Surrogate-model predictions

1. 4H-SiC, Mg replacing a Si atom next to Ni on the C site: estimated HSE06 (remark: shallow levels aren't counted) ε(-1/-2) − E_V 2.57 eV